Estimates for ideal, clean interfaces

crystal & theory & work of separation per unit area [J/m²] \\
\hline
I4/mcm Nb5Si3(110) on P63/m Ti3Se4(10-10) & estimated r²SCAN+rVV10 & 1.93 \\
tetragonal BaMoO$_4$(001) on a cubic ZnS(110) substrate & estimated r²SCAN+rVV10 & 0.5 \\
tetragonal Sn(100) on a rhombohedral Bi$_4$Se$_3$(0001) substrate & estimated r²SCAN+rVV10 & 0.5 \\
orthorhombic Hf$_3$AlN(010) on a monoclinic CuAl(11-2) substrate & estimated r²SCAN+rVV10 & 3.92 \\